CoLaCu4 (space group Imm2, no. 44) was studied in ML-r2SCAN, where its shear modulus μ equals 36.0 GPa. Within ML-r2SCAN, Ti9Mn2InCu3Ge (space group P2/c, no. 13) is found to have a shear modulus μ of 54 GPa.